compound, symmetry, functional, spectral reflectance R(λ) at 633 nm [%]
NiSb2, P4/mmm, ML-r2SCAN, 64.5